Provenance: each value below was estimated by a machine-learned model emulating the named method, and none was calculated or measured. Some random noise has been added.

This section concerns a vacancy whose nearest neighbours include one B and two Be in diamond cubic Si (Fd3̄m), whose vacancy-dopant cluster binding energy (amount by which the neutral cluster lies below all its isolated neutral parts) in ML-HSE06 is 3.5 eV.
For Ca on Ge's site next to vanadium on Si's site in zinc-blende SiGe (F-43m, an ordered alloy), we find the ML-HSE06 binding energy (positive if they attract) (between neutral defects) to be 3.4 eV.
ML-HSE06 predicts the binding energy (positive if they attract) (between neutral defects) for Co on Si's site next to Zn on Si's site in diamond cubic Si (Fd-3m) to be 0.5 eV.
The cumulative binding energy for the Sn2SeV complex in diamond-cubic Ge (remark: all defects neutral), according to ML-HSE06, is about 3.3 eV.
In the ML-HSE06 description of interstitial Na next to interstitial Pt in diamond cubic Si (Fd-3m), the complex binding energy for neutral pair from neutral constituents (energy released on pairing) is about 1.3 eV.
Note on Ca on Ge's site next to Zr on Ge's site in diamond-cubic Ge (Fd-3m): complex binding energy for neutral defects (positive if bound) with ML-HSE06 is 2.50 eV.
We report the ML-HSE06 binding energy of the complex for neutral defects (isolated defects minus complex) for the complex formed by substitutional Te and a Hf interstitial defect (Te_Ge–Hf_i) in α-germanium as 1.07 eV.
Q: What is the ML-HSE06 binding energy (positive if they attract) (between neutral defects) for a substitutional B atom paired with a substitutional Ru atom in Si-I? A: about 0.5 eV.
If ML-HSE06 is used for substitutional Si paired with the Na interstitial in α-germanium, the resulting binding energy (positive if they attract) (between neutral defects) is about 0.08 eV.
For Cu on Si's site next to interstitial Nb in zinc-blende SiGe (F-43m, an ordered alloy), ML-HSE06 gives the complex binding energy (neutral defects, positive if bound) as about 2.2 eV.
ML-HSE06 puts the binding energy (energy released on pairing) for neutral pair from neutral constituents for tantalum on the silicon site paired with fluorine on the germanium site in zinc-blende SiGe (ordered alloy) at 2.6 eV.
In the case of a Ti interstitial defect neighboring substitutional Ge in elemental silicon (Si), the binding energy of the complex (energy released on pairing) for neutral defects from ML-HSE06 is 0.6 eV.
For a system consisting of the Li(Si)–In(Si) complex in zinc-blende Si0.5Ge0.5 (an ordered alloy), the ML-HSE06 binding energy (positive if they attract) (between neutral defects) is about 0.65 eV.
Using ML-HSE06, we find that the trapping energy (energy released when the neutral cluster binds one more neutral interstitial) for the defect in diamond-cubic Ge (Fd-3m) made by adding an interstitial palladium atom to a vacancy decorated with three N on adjacent substitutional sites is about 1.7 eV.
[ML-HSE06] The interstitial binding energy (relative to the existing neutral cluster and a distant neutral interstitial, positive if bound) for an interstitial nitrogen atom added to the vacancy-centred S3V cluster in α-germanium is 1.4 eV.
